Machine-learning estimates, not calculations

formula  system  functional  remark  result
m-HfO2  Hf at an interstitial site and the Si-on-Hf substitution on neighbouring sites  estimated HSE06  -  binding energy (Fermi level at the host's own trapped hole's level) 1.29 eV
α-Al2O3  P occupying one O site and a single Cu interstitial side by side  estimated HSE06  shallow levels aren't counted  distance of the +5/+4 level below the conduction band 7.14 eV